A fitted model's guesses for known or invented materials:

crystal, functional, remark, result
SiS2(010) [Ibam] covered by ZrSiSe(001) [P4/nmm], ML-r2SCAN+rVV10 with HSE06 band edges, this method failed a lab check, Schottky barrier to the conduction band 1.70 eV
W(100) contact to SnSe monolayer, ML-r2SCAN+rVV10, -, unrelaxed separation energy per unit area 4.53 J m⁻²